Machine-learning estimates, not calculations

With surrogate r²SCAN+rVV10, we obtain for tetragonal Ni2B(110) with a face-centered cubic Pd(111) overlayer a W_sep of 3.9 J/m².